These calculated values have been blurred a little, so none is exact

formula & symmetry & system & theory & remark & result \\
\hline
HfZrO4 & Pc & migration of interstitial Ti, ordered ferroelectric, charge +4 & approximate r2SCAN & The lowest form's or the saddle's largest moves, in the smaller cell and then in HSE06, add up to over 0.8 Å, so HSE06's value is less sure & long-range migration barrier (along [1 0 0]) 2.79 eV \\
monoclinic HfO2 & - & S on O's site next to interstitial Li & approximate HSE06 & some electrons of S_O–Li_i(0) may be the host's own; a level of S_O–Li_i may be missing & binding energy, neutral complex from neutral partners 0.1 eV \\
diamond cubic Si & Fd-3m & Pt_Si-C_i pair & approximate HSE06 & Pt_Si–C_i can rearrange into a lower defect; at or just beyond a band edge in HSE06 & E(-1/-2) − E_VBM 1.18 eV \\
4H-SiC & - & complex of Be at a Si site and an extra, interstitial H atom & approximate HSE06 & - & energy lowering upon pairing, Be_Si(-2) + H_i(+1) → Be_Si–H_i(-1) 2.59 eV \\
monoclinic ZrO2 & - & Hf_Zr-F_i pair & approximate HSE06 & Hf_Zr–F_i can rearrange into a lower defect; F_i can rearrange into a lower defect & Fermi-level-dependent binding energy at the conduction band's bottom 0.38 eV \\